{"compound": "Hf2Na13O2SeSi17", "space_group": "P-1, #2", "method": "ML-r2SCAN+rVV10", "CBM effective mass [m₀]": 0.95}
{"compound": "Sr0.6Ti0.4O1.4/GaN", "method": "ML-r2SCAN with hybrid band edges", "remark": "a learned potential made the glass; this method failed a lab check", "electron barrier height [eV]": 1.79}
{"compound": "Co2Cu3Fe10Ga6V3(100) surface", "space_group": "P4/mmm, #123", "method": "ML-r2SCAN", "surface energy per unit area [J/m^2]": 2.00}
{"compound": "GaN–In0.125Al0.5Ga0.375N heterointerface, (0001) orientation, at the in-plane lattice constant of AlN", "method": "ML-HSE06 with spin–orbit coupling", "remark": "this method failed a lab check", "conduction band offset (In0.125Al0.5Ga0.375N relative to GaN) [eV]": 0.11}